Rough figures, taken from calculations and perturbed at random

compound	space group	system	theory	remark	ΔEm for 3D migration [eV]
SiC	F-43m	B migration by the vacancy mechanism, 3C, on Si's site, paired with a vacancy of Si, charge 0, unpaired electrons: 1	approximate HSE06	-	7.86
ZnTe	F-43m	Cu migration by the vacancy mechanism, zinc-blende, on Zn's site, paired with a vacancy of Zn, charge -3	approximate r²SCAN	The guest and the vacancy have formal charges of one sign, so they may repel, and be kept together only by the definition	1.27
anatase TiO2	-	Ta_i migration, net charge +5	approximate HSE06	In r2SCAN a form with the displaced host atom further from the guest, or the host further rearranged, lies up to 0.3 eV below the lowest compact form	2.03